Estimates for ideal, clean interfaces

Calculations on tetragonal MgH2(110) deposited on orthorhombic Y3TaO7(110) with surrogate r2SCAN+rVV10 yield a separation work of 1.4 J m-2.

Calculations on orthorhombic CrB(111) deposited on cubic VH2(111) with surrogate r2SCAN+rVV10 yield a separation work of 3.41 J m-2.

Calculations on cubic CoAl(100) deposited on trigonal Ti2O(01-11) with surrogate r2SCAN+rVV10 yield a separation work of 4.93 J m-2.

Calculations on orthorhombic Na2PtO2(010) deposited on tetragonal MgF2(100) with surrogate r2SCAN+rVV10 yield a separation work of 0.98 J m-2.

Calculations on cubic GaSb(100) deposited on cubic TiNiSn(110) with surrogate r2SCAN+rVV10 yield a separation work of 2.08 J m-2.

Calculations on cubic LaSn3(110) deposited on cubic Mo3Ge(110) with surrogate r2SCAN+rVV10 yield a separation work of 3.67 J m-2.

Calculations on monoclinic NbTe2(20-1) deposited on monoclinic Ni5Ge3(110) with surrogate r2SCAN+rVV10 yield a separation work of 1.33 J m-2.

Calculations on orthorhombic Ta5B6(010) deposited on rhombohedral BaSnF6(11-20) with surrogate r2SCAN+rVV10 (remark: this method failed a lab check: work of separation) yield a separation work of 0.45 J m-2.

Calculations on monoclinic In6S7(001) deposited on tetragonal BaO2(001) with surrogate r2SCAN+rVV10 yield a separation work of 0.35 J m-2.

Calculations on hexagonal SrPd5(10-10) deposited on CsCl-type NdCd(100) with surrogate r2SCAN+rVV10 yield a separation work of 4.12 J m-2.

Calculations on cubic BP(110) deposited on cubic ScPdSb(110) with surrogate r2SCAN+rVV10 yield a separation work of 1.88 J m-2.

Calculations on hexagonal PtSb(10-10) deposited on rhombohedral PtTe(0001) with surrogate r2SCAN+rVV10 yield a separation work of 0.54 J m-2.

Calculations on an Ag(001) coating on C-terminated Ti3AlC(111) (antiperovskite type) with surrogate r2SCAN+rVV10 (remark: this method has passed no lab check, and failed one on pairs that react) yield an ideal work of separation (W_sep) of 2.39 J m-2.

With surrogate r2SCAN+rVV10, we obtain for F-43m LiAlGe(110) on Pnma AlO2H(100) a separation work of 0.82 J m-2.

Calculations on Fm-3m TiC(100) on Fmmm Cs2P3(111) with surrogate r2SCAN+rVV10 (remark: this method failed a lab check: work of separation) yield a separation work of 0.47 J m-2.

With surrogate r2SCAN+rVV10, we obtain for cubic YH2(111) deposited on 6H SiC(0001)A (remark: this method failed a lab check: work of separation) a separation work of 2.71 J m-2.

Calculations on cubic PrB6(111) deposited on cubic SrTl(110) with surrogate r2SCAN+rVV10 yield a separation work of 1.24 J m-2.

Calculations on cubic MgS(100) deposited on antiperovskite K3AuO(100) with surrogate r2SCAN+rVV10 yield a separation work of 0.38 J m-2.

Calculations on Pm-3m SrTl(110) on F-43m GaAs(110) with surrogate r2SCAN+rVV10 (remark: this method failed a lab check: work of separation) yield a separation work of 1.32 J m-2.

With surrogate r2SCAN+rVV10, we obtain for orthorhombic BaMgF4(010) deposited on tetragonal InGaP2(001) [zincblende (100)] a separation work of 0.42 J m-2.

With surrogate r2SCAN+rVV10, we obtain for rhombohedral Fe2O3(10-11) deposited on orthorhombic SrCaGe(100) a separation work of 2.5 J m-2.

With surrogate r2SCAN+rVV10, we obtain for hexagonal Ti2InN(0001) deposited on cubic LaP(100) (remark: this method failed a lab check: work of separation) a separation work of 2.58 J m-2.

With surrogate r2SCAN+rVV10, we obtain for P3121 IrGe4(10-11) on F-43m ZnSe(110) (remark: this method failed a lab check: work of separation) a separation work of 0.55 J m-2.

With surrogate r2SCAN+rVV10, we obtain for cubic SrF2(110) deposited on cubic CoCr2O4(110) a separation work of 1.02 J m-2.

Calculations on L10 MnPt(110) deposited on hexagonal NiSb(10-10) with surrogate r2SCAN+rVV10 yield a separation work of 2.3 J m-2.

Calculations on tetragonal Ba2PbO4(001) deposited on tetragonal AgAlSe2(101) with surrogate r2SCAN+rVV10 yield a separation work of 1.14 J m-2.

Calculations on cubic LaN(100) deposited on hexagonal WS2(0001) with surrogate r2SCAN+rVV10 yield a separation work of 0.67 J m-2.

Calculations on Cmcm TiSi2(001) on P-3m1 Nd2O3(0001) with surrogate r2SCAN+rVV10 (remark: this method failed a lab check: work of separation) yield a separation work of 1.26 J m-2.

With surrogate r2SCAN+rVV10, we obtain for 1T'-MoTe2(001) deposited on trigonal BaMg2Bi2(10-11) (remark: this method failed a lab check: work of separation) a separation work of 0.41 J m-2.

With surrogate r2SCAN+rVV10, we obtain for a CuAu(101) coating on Ta2Si(101) (CuAl2 type) (remark: this method has passed no lab check, and failed one on pairs that react) an ideal work of separation (W_sep) of 3.3 J m-2.

Calculations on Pnma SrNbO3(010) on Pnnm RuP2(101) with surrogate r2SCAN+rVV10 (remark: this method failed a lab check: work of separation) yield a separation work of 2.18 J m-2.

With surrogate r2SCAN+rVV10, we obtain for rock-salt NdSb(100) deposited on A15 Cr3Si(100) a separation work of 2.73 J m-2.